A fitted model's guesses for possibly hypothetical materials (not simulated directly):

glassy Ta2O5-doped GeO2 (19.8 mol% Ta2O5)
functional: ML-r2SCAN meta-GGA
remark: a learned potential made the glass
predicted energy gap including band tails: 3.87 eV